However they are worded, all statements below give machine-learned estimates of the named method's results, not calculations or measurements. Some random noise has been added.

Going by ML-r2SCAN, the relaxed work of adhesion for bixbyite-type Sc2O3(110) covered first with 0.20 ML of B and then with Zr(0001) (remark: not checked against measurements) should be 1.7 J/m².
Property: film-substrate work of separation (including relaxation, with the impurity remaining on the surface where it is more stable); system: La(111) on B-ended CuAl2-type Ta2B(001) with 1.50 ML of Cl trapped beneath the film (remark: not checked against measurements); ML-r2SCAN value: 2.01 J/m2.
The ML-r2SCAN data give the work of adhesion (energy per area to part the interface into relaxed surfaces, leaving the impurity where the energy is lower) for the Ni(001)/rutile-type TiO2(110) stack with O at a dose of 1.2e15 cm^-2 between the layers (remark: not checked against measurements) as 0.6 J/m2.
The ML-r2SCAN+rVV10 data give the work of separation (relaxed, with the impurity staying on whichever surface gives the lower energy) for the Ag(111)/Ru-ended caesium chloride-type RuSi(111) stack with F at 0.67 monolayer coverage between the layers (remark: this method has passed no lab check, and failed one on pairs that react) as 1.10 J/m².
ML-r2SCAN predicts the relaxed separation work for Cd(0001) deposited over a sheet density of 2.1e14 N atoms per cm² on Mo-ended cubic perovskite-type SrMoO3(001) (remark: not checked against measurements) to be 0.52 J/m2.
The interfacial work of separation (both surfaces relaxed, impurity retained by the one that binds it more strongly) for Au(111)/V-ended cubic perovskite-type SrVO3(001) with O at 1/3 monolayer coverage between film and substrate (remark: not checked against measurements), according to ML-r2SCAN, is 0.1 J/m2.
Result for a layer of Fe(110) on a substrate of monoclinic tungsten trioxide-type WO3(001) with 3.7e14 N atoms per square centimetre sandwiched between them (remark: this method failed a lab check: a work of adhesion's change between two substrates), ML-r2SCAN+rVV10 level, interfacial work of separation: 1.7 J/m2.
This section concerns the Sr(001)/orthorhombic perovskite-type LaScO3(100) junction incorporating Cr at a coverage of 1.88 ML (remark: this method failed a lab check: a work of adhesion's change between two substrates), whose relaxed interfacial work of separation in ML-r2SCAN+rVV10 is about 1.3 J/m².
Based on ML-r2SCAN, the work of adhesion (energy per area to part the interface into relaxed surfaces, leaving the impurity where the energy is lower) for the Pt(111)/fluorite-type SrF2(110) stack with an amount of F equivalent to 0.82 ML between the layers (remark: not checked against measurements) is estimated at 0.40 J/m².
We consider Mo(110)/LaAlO3(10-10) (rhombohedral perovskite structure) with B impurities at 8.6e14 cm⁻² between film and substrate (remark: this method failed a lab check: a work of adhesion's change between two substrates), for which the ML-r2SCAN+rVV10 relaxed work of separation is 1.5 J/m².
Checked the ML-r2SCAN+rVV10 work of separation (relaxed, with the impurity staying on whichever surface gives the lower energy) for K(110) on Si-ended La2SiO5(010) (X1 oxyorthosilicate structure) with 4.8e14 P atoms per square centimetre where the two meet (remark: this method failed a lab check: a work of adhesion's change between two substrates) and got 0.6 J/m2.
